Surrogate-model predictions (not first-principles results)

We ran ML-r2SCAN on a learned potential's paths on O vacancy diffusion in tetragonal Ba3 O5 S1 Y2 (space group P4/mmm, No. 123) (ion charge: -2, path: the easiest) and found that its migration energy ΔE$_m$ is 0.50 eV. We ran ML-r2SCAN meta-GGA on amorphous W$_{0.74}$Al$_{0.16}$P$_{0.1}$O$_x$ (remark: a learned potential made the glass) and found that its ε(0) is 8.4. When amorphous Y$_{0.44}$Si$_{0.35}$Se$_{0.21}$ is calculated with ML-r2SCAN meta-GGA (remark: a learned potential made the glass), the ε(0) is 17.2. We ran ML-r2SCAN+rVV10 on tetragonal Au2 Cd1 Sm2 (space group P4/mbm, No. 127) and found that its compression modulus is 85 GPa. When Rb3Au2TlSn2 (space group Pm) is calculated with ML-r2SCAN+rVV10, the predicted energy gap is 0.32 eV. We ran ML-HSE06 hybrid DFT on the (010) orthorhombic O8 Po1 Te1 Ti4 Zn2 surface (space group C222, No. 21) (from the bulk band edges) and found that its ionization energy is 5.43 eV. When amorphous Be0.7Hf0.3O1.3 on GaN is calculated with ML-r2SCAN with hybrid band edges (remark: a learned potential made the glass; this method failed a lab check), the conduction-band offset ΔE$_c$ (barrier for electrons) is 2.47 eV. We ran ML-r2SCAN meta-GGA on the (210) monoclinic Al1 Au3 In1 surface (space group P2$_1$/m, No. 11) and found that its work function is 4.52 eV. We ran ML-HSE06 with spin–orbit coupling on GaP0.75Sb0.25/AlAs on GaAs(001) (remark: this method failed a lab check) and found that its conduction band step from the first layer to the second layer is -0.18 eV. When amorphous In$_{0.68}$Ge$_{0.18}$Sn$_{0.14}$O$_x$ is calculated with ML-r2SCAN+rVV10 (remark: a learned potential made the glass), the Young's modulus (Y) is 105 GPa. When amorphous Al46Si31Sr23 oxide is calculated with ML-r2SCAN meta-GGA (remark: a learned potential made the glass), the ε(0) is 7.8. We ran ML-r2SCAN meta-GGA on amorphous B66Mg34 oxide (remark: a learned potential made the glass) and found that its ε(0) is 5.84. We ran ML-r2SCAN meta-GGA on Sr3As8Te3 (space group P21/m) (at 300 K) and found that its lattice thermal conductivity without isotope scattering is 0.89 W/m·K. When the (10$\bar{1}$) monoclinic Ru3 Te5 surface (space group C2/c, No. 15) is calculated with ML-r2SCAN meta-GGA, the ionization energy is 4.77 eV. When amorphous Bi$_{0.92}$Zn$_{0.08}$O$_x$ is calculated with ML-r2SCAN with HSE06's shift (remark: a learned potential made the glass; this method failed a lab check), the predicted Tauc optical gap is 2.94 eV. When monoclinic neodymium orthoantimonate (space group P2$_1$/c, No. 14) is calculated with ML-r2SCAN meta-GGA, the clamped-ion dielectric permittivity ε(∞) is 4.01. When SiO$_2$/HfO$_2$ (amorphous, oxide dipole layer with In/Ga = 50/50) is calculated with ML-r2SCAN meta-GGA (remark: a learned potential made the glass; this method failed a lab check; the HfO2 is largely crystalline), the threshold voltage shift is -0.038 V. When amorphous In$_{0.49}$Al$_{0.37}$Zr$_{0.14}$O$_x$ is calculated with ML-r2SCAN meta-GGA (remark: a learned potential made the glass), the ε(0) is 14.4. We ran ML-HSE06 hybrid DFT on the (010) orthorhombic Ho1 In1 Se5 Sr2 surface (space group Cmc2$_1$, No. 36) (from the bulk band edges) (remark: 4f levels left out) and found that its ionization energy is 6.50 eV. When cubic rubidium bromide (space group Fm$\bar{3}$m, No. 225) is calculated with ML-r2SCAN meta-GGA, the r2SCAN high-frequency relative permittivity is 2.41. When Bi on an amorphous ZrO$_2$ substrate is calculated with ML-r2SCAN meta-GGA (remark: a learned potential made the glass; this method failed a lab check), the EWF is 4.38 eV. When the (210) surface of GdRhAg (space group Pnma) is calculated with ML-r2SCAN+rVV10, the work function is 3.73 eV. We ran ML-r2SCAN meta-GGA on amorphous Si73Pd16Mg11 oxide (remark: a learned potential made the glass) and found that its ε(0) is 5.39. When the (111) cubic In1 Mg1 Pd1 surface (space group F$\bar{4}$3m, No. 216) is calculated with an ML model of the study of adsorption in HSE06+D4 (starting from r2SCAN's structures), the ΔE$_{ads}$(COOH) at the HSE06-D4 level is -1.33 eV.